Crystal & Symmetry & Case & Method & Remark & Ionization potential [eV] \\
\hline
trigonal ZnP2O6 & #162 & (10-12) face & ML-DFT (r2SCAN) & - & 7.92 \\
Ba2Cu2HfTe5 & C2/m & (10-1) surface & ML-r2SCAN+rVV10 & - & 4.54 \\
monoclinic AlScMgSiN4 & #7 & (110) face & ML-DFT (r2SCAN) & - & 4.56 \\
triclinic Zn4SiGe3As8 & #2 & (100) face & ML-DFT (r2SCAN) & - & 5.08 \\
Be2Co3Ni10GeBi2O20 & P21/c & (10-4) surface & ML-r2SCAN+U & - & 4.64 \\
orthorhombic MoB2O6 & #31 & (010) face & ML-r2SCAN+U+rVV10 & - & 8.34 \\
triclinic Cu4Li2Ge4O13 & #2 & (001) face & ML-r2SCAN+U & - & 6.60 \\
orthorhombic sodium copper phosphide Na2CuP & #63 & (110) face & ML-DFT (r2SCAN) & - & 2.57 \\
orthorhombic strontium dysprosium oxide SrDy2O4 & #62 & (001) face & ML-r2SCAN+rVV10 & 4f levels left out & 5.41 \\
Be2AlSbTe2 & Cmc21 & (021) surface & ML-r2SCAN+rVV10 & - & 5.23 \\
BaSrTiGeO6 & F-43m & (110) surface & ML-DFT (r2SCAN) & - & 6.41 \\
orthorhombic GaGeP & #44 & (100) face & ML-r2SCAN+rVV10 & - & 5.15 \\
monoclinic SrTh2GeNb2O12 & #15 & (20-1) face & ML-r2SCAN+rVV10 & - & 6.85 \\
tetragonal sodium praseodymium fluoride NaPrF4 & #88 & (112) face & ML-DFT (r2SCAN) & 4f levels left out & 8.60 \\
C5H4OS3 & P21/c & (010) surface & ML-r2SCAN+rVV10 & - & 5.07 \\
orthorhombic cesium zinc bromide Cs2ZnBr4 & #62 & (001) face & ML-r2SCAN+rVV10 & - & 6.21 \\
orthorhombic indium gallium nitride In2GaN3 & #44 & (100) face & ML-r2SCAN+rVV10 & - & 5.42 \\
orthorhombic beryllium niobium bromide Be2NbBr6 & #64 & (100) face & ML-r2SCAN+rVV10 & - & 5.79 \\
trigonal manganese calcium yttrium nitride MnCaY2N4 & #164 & (10-10) face & ML-DFT (r2SCAN) & - & 2.92 \\
orthorhombic Bi2Zn2AgTlS6 & #23 & (011) face & ML-DFT (r2SCAN) & - & 5.38 \\
hexagonal CSBr & #194 & (21-30) face & ML-DFT (r2SCAN) & - & 5.97 \\
Cd2Mg2Te3Se & C2 & (310) surface & ML-DFT (r2SCAN) & - & 5.89 \\
monoclinic thallium mercury selenide TlHgSe & #14 & (001) face & ML-DFT (r2SCAN) & - & 4.51 \\
rhombohedral IrSiO3 & #148 & (0001) face & ML-r2SCAN+rVV10 & - & 5.19 \\